Estimates, from a fitted model

# ML-estimated band gap energy [eV]; ML-estimated energy of formation [eV atom⁻¹]; ML-estimated highest optical phonon frequency [cm⁻¹]; ML-estimated Debye temperature [K]
Ge2Sb2Se4.5S0.5 is 1.08, -0.30, 283, 206
RbGa5Hg4Se12 is 1.83, -0.62, 284, 177
Sr6RhO12 is 1.22, -2.23, 746, 366
LiCl0.06Br0.94 is 7.34, -1.83, 192, 262
Ca6PtS0.8O7.2 is 2.33, -2.81, 644, 458
Lu0.33Er0.67VO4 (No. 141) is 3.66, -3.16, 906, 413
GdV2CoO8 is 1.96, -2.53, 923, 409
Fe3Se5O14F is 2.59, -1.23, 915, 312
SrHg2N2 is 0.90, -0.07, 491, 222
Pb0.4Ni1.6GeO4 is 3.19, -1.57, 811, 458
Ge0.9Si0.1Se2 is 2.25, -0.36, 414, 186
Lu3TeI3O6 is 3.08, -2.49, 757, 200
Cd0.8Yb0.2GaAsO is 1.18, -1.14, 536, 261
Mg2SnSiSb4 is 0.91, -0.18, 349, 234
Al0.8In0.2As0.75Sb0.25 is 1.70, -0.44, 369, 320
DyAgTe2 is 1.17, -1.02, 156, 179
MgZr0.02Ti0.98O3 is 4.16, -3.27, 733, 687
CaGaLa3O7 is 5.09, -3.40, 691, 399
Cu2.03Zn1.04Ge0.528Sn0.132Si0.31Se4 (No. 82) is 1.45, -0.48, 374, 264
Cs2SnTe4 is 1.15, -0.72, 214, 113
Ca4Mg2.25Sr0.75H14 is 3.80, -0.51, 1387, 550
Hg3Sb4Se9 is 1.22, -0.25, 225, 149
PbS0.83Se0.17 is 0.39, -0.49, 93.5, 183
LiSc3PbS6 is 1.80, -1.80, 395, 313
TaK(BrO4)2 is 4.31, -0.95, 884, 236
Sn0.95La0.05Te (No. 225) is 0.23, -0.35, 49.5, 199
LiPbF3 is 5.32, -2.67, 421, 293
K2GeSe3 is 2.28, -1.01, 313, 168
Ge0.85Sn0.15Te is 0.60, -0.23, 153, 201
Eu2NiO4 is 2.64, -2.77, 576, 369
SrGaGeH is 0.76, -0.48, 1143, 334
Sr2SiTe2Se2 is 1.86, -1.39, 419, 188